Estimates, from a fitted model

Columns: ML-estimated static dielectric constant; ML-estimated melting point T_m [kelvins]; ML-estimated formation enthalpy [eV per atom]
Cs2NiF4 = 6.4 1100 -2.69
Y2Fe2CoP3O15 = 10.8 1500 -2.66
KGd(CTe3)2 = 12.7 860 -0.35
InH5Se2O8 = 7.5 630 -1.10
GdLa(CoO3)2 = 21.6 1900 -2.58
CBr = 4.06 570 0.10
Cmcm Pr6BiN3O6 = 34.7 1800 -2.64
Sr3P2H4Se10 = 9.8 810 -0.82
Sm6Ti3S14 = 25.1 1700 -2.06
Zn0.4Mg0.6O = 12.6 2200 -2.59
Ca2YbNbO6 = 27.4 2500 -3.44
NdTiPCO8 = 12.2 1400 -2.81
Pb0.6Mg0.4SiO3 = 13.1 1300 -2.69
K2Pd0.95Y0.05Se10 = 11.5 690 -0.44
BaZnTi2O6 = 74 1700 -3.05
CsB0.06Cl0.94 = 6.8 840 -2.14
NaTaTe3 = 22.5 1100 -0.59
TbTaSnS6 = 22.0 1400 -1.25
Rb6AlRe3Sb10 = 12.6 1000 -0.27
RbLaNb2O7 = 62 1700 -3.09
La0.0285Ba0.194Tm0.0015Cd0.776SnTe3 = 20.5 910 -0.48
CaLaAlO4 = 20.0 2100 -3.60
K2MgGeO4 = 7.6 1500 -2.35
Gd2Ga6B10O27 = 10.8 1500 -2.72
LiCo0.5Fe0.5O2 = 16.0 1500 -1.86
Rb5BiSb2O9 = 10.5 1200 -1.75
LaAgSe2 = 18.2 1500 -1.49
MnAg2O3 = 13.4 1200 -1.01
BaCa2Ge2O7 = 11.3 1800 -2.78
Ca2BeGe2O7 = 12.9 1700 -2.72
HoSnTaO6 = 19.0 2200 -3.02
Cu0.4Zn2.6InS4 = 9.2 1400 -0.87